ML estimates for possibly hypothetical materials (not calculations).

Task: estimate the ML-r2SCAN+rVV10 result for ScAs₂Te₄ in bilayer form (remark: this method failed a lab check).
Answer: ideal work of separation 0.34 J/m²

Task: estimate the ML-r2SCAN+rVV10 result for bilayer PbFe2Te2S2 (remark: this method failed a lab check).
Answer: ideal work of separation 0.34 J/m²

Task: estimate the ML-r2SCAN+rVV10 result for bilayer Ti2SbSe2 (remark: this method failed a lab check).
Answer: ideal work of separation 0.39 J/m²

Q: What does ML-r2SCAN+rVV10 give for MgAsSe₃ in bilayer form (remark: this method failed a lab check)?
A: The ideal work of separation is 0.24 J/m².

Q: What does ML-r2SCAN+rVV10 give for TiNbS₄ in bilayer form (remark: this method failed a lab check)?
A: The ideal work of separation is 0.35 J/m².

Q: What does ML-r2SCAN+rVV10 give for AuI in bilayer form (remark: this method failed a lab check)?
A: The ideal work of separation is 0.26 J/m².

Q: What does ML-r2SCAN+rVV10 give for bilayer NaCr(OH)4 (remark: this method failed a lab check)?
A: The ideal work of separation is 0.72 J/m².

Task: estimate the ML-r2SCAN+rVV10 result for PbSb₂S₄ in bilayer form (remark: this method failed a lab check).
Answer: ideal work of separation 0.29 J/m²